Values estimated by a neural network for possibly hypothetical materials.

crystal & symmetry & method & mean LO phonon frequency ω_LO [meV] \\
\hline
Mg2CrO4(SeO3) & P21 & ML-r2SCAN & 60.6 \\
CsTaO3 & P4mm & ML-r2SCAN & 61.4 \\
(NH4)2Nd2B2P4O16(OH)2 & P-1 & ML-r2SCAN & 63.3 \\
Ba₃SrSc₂Os₂O₁₂ & Pn-3m & ML-r2SCAN & 63.1 \\
InCrS3 & Pnma & ML-r²SCAN+rVV10 and r²SCAN & 33.9 \\
fergusonite NdNbO₄ & - & ML-r2SCAN & 63.1 \\
PrHo3O6 & P21/m & ML-r2SCAN & 65.7 \\
Nb2Ni3Se8 & Pbam & ML-r2SCAN & 20.7 \\